Estimated by a model fitted to DFT

Q: What does ML-predicted HSE06 give for substitutional Y on the C site directly beside one F atom in place of a host C atom in 4H-SiC (P63mc)?
A: The binding energy for F_C(0) + Y_C(-1) → F_C–Y_C(-1) is 2.15 eV.